## C$_{14}$H$_{18}$W$_2$O$_5$ in No. 2
ML-r2SCAN+rVV10 results
D$_{calc}$: 2.58 g/cm^3